Machine-learning estimates, not calculations

crystal & functional & interface separation energy [J/m²] \\
\hline
ScPt$_3$(100) grown on HfTe$_2$(0001) & ML-r2SCAN+rVV10 & 1.4 \\